# Neural-network predictions for possibly hypothetical materials

* As₃AuCa₃O₁₄Se (Pm): ML-r²SCANh (remark: without LO-TO splitting) top zone-centre optical mode 986 1/cm
* arsenopyrite-type AsFeSe (102̄) surface: ML-DFT (r2SCAN) ionisation energy 5.1 eV